* a-Si0.57Al0.26Sr0.17O0.959N0.494: ML-r2SCAN (remark: a learned potential made the glass) formation energy -2.37 eV atom⁻¹
* a-Si0.65Y0.25Sc0.1O1.09N0.49: ML-r2SCAN (remark: a learned potential made the glass) formation energy -2.58 eV atom⁻¹
* a-Si0.71Mg0.19Sc0.1O1.258N0.334: ML-r2SCAN (remark: a learned potential made the glass) formation energy -2.54 eV atom⁻¹
* amorphous 63.9SiO2-33SrO-3.1La2O3 (mol%): ML-r2SCAN (remark: a learned potential made the glass) formation energy -3.12 eV atom⁻¹